Approximate values from a learned model for possibly hypothetical materials (not simulated directly).

Formula; Symmetry; Functional; Result
NaPtH2; R-3m, No. 166; ML-DFT (r2SCAN); cohesive energy with spin-orbit coupling 2.99 eV/atom
LiYZn2O4; I-42m; ML-r2SCAN shifted to the HSE06 gap; refractive index at 589 nm (across c) 1.92